At the ML-r²SCAN+rVV10 level, a VSe<sub>2</sub> contact to single-layer Sb<sub>2</sub>Te<sub>3</sub> shows an unrelaxed work of separation W<sub>sep</sub> of 0.29 J m-2.
At the ML model of a dielectric-dependent hybrid + SOC level, β-Al1.25In0.5Ga0.25O3/β-Al0.5Ga1.5O3 on β-Al1.5In0.25Ga0.25O3(−201) (remark: this method failed a lab check) shows a conduction band offset E<sub>c</sub>(β-Al<sub>0.5</sub>Ga<sub>1.5</sub>O<sub>3</sub>) − E<sub>c</sub>(β-Al<sub>1.25</sub>In<sub>0.5</sub>Ga<sub>0.25</sub>O<sub>3</sub>) of -0.22 eV.
At the ML-r2SCAN meta-GGA level, Ca3MgBe16C4N8 [P63mc] shows a G of 165 GPa.
At the ML-r2SCAN meta-GGA level, Ag2Ga2AlO5(OTl) [P21/m] shows a ΔH<sub>f</sub> of -1.71 eV/atom.
According to an ML model of an optimally tuned hybrid with spin-orbit coupling, monoclinic GdHf<sub>3</sub>IO<sub>8</sub> [P2<sub>1</sub>] has a predicted VBM–CBM gap of 3.80 eV.
At the ML-r2SCAN meta-GGA level, ThGa2P2Ru3 [P3221] (remark: without LO-TO splitting) shows a highest-frequency Γ mode without LO–TO splitting of 407 cm⁻¹.
At the ML-r2SCAN meta-GGA level, monoclinic C<sub>3</sub>La<sub>6</sub>LiS<sub>2</sub> [C2/m] shows a B<sub>0</sub> of 65 GPa.
According to ML-r2SCAN meta-GGA, triclinic BrClCs<sub>2</sub>F<sub>4</sub>Te [P-1] has a G of 4.78 GPa.
According to ML-r²SCAN+rVV10, tetragonal ordered LaI<sub>0.5</sub>Br<sub>2.5</sub> [P-42<sub>1</sub>c] has an electron effective mass m* of 16.0 m_e.
According to ML-r2SCAN meta-GGA, monoclinic C<sub>8</sub>H<sub>8</sub>OS<sub>2</sub> [P2<sub>1</sub>] has a ΔH<sub>f</sub> of -0.08 eV/atom.
At the ML-r²SCAN+rVV10 with HSE06 band edges level, Pnma NiSi(111) on I-42d ZnGeP2(110) (remark: this method failed a lab check) shows an electron barrier height of 1.16 eV.
According to ML-RPBE, the (2 0 1) face of monoclinic Mn<sub>7</sub>MoO<sub>16</sub> [P2/m] has an E<sub>ad</sub> of H using RPBE of -1.37 eV.